Y2Nb2Zr in #139 by ML-DFT (r2SCAN) -> total DOS at the Fermi energy 1.25 per eV per atom